{"formula": "NbPt2 on diamond(110)", "xc": "ML-r2SCAN", "interfacial energy γ [J/m²]": 4.42}